Calculated results with some random noise added

Calculations on zinc on the gallium site paired with fluorine at an interstitial site in hexagonal GaN with approximate HSE06 (remark: Zn_Ga–F_i can rearrange into a lower defect; F_i can rearrange into a lower defect) yield a binding energy (positive if they attract) (between neutral defects) of 1.42 eV.